# Approximate values from a learned model (not first-principles results)

Compound & Space group & System & Functional & Remark & Result \\
\hline
NdSc$_3$Sb$_4$ (neodymium scandium antimonide) & Cc, No. 9 & (33-1) face & ML-r2SCAN+rVV10 & - & WF 4.2 eV \\
BaMg$_3$O$_4$ (barium magnesium oxide) & Pmmn, No. 59 & Cl$_{\mathrm{O}}$ defect & ML-hybrid DFT (HSE06) & further charges may be stable & (+1/0) thermodynamic transition level above the valence band edge 4.7 eV \\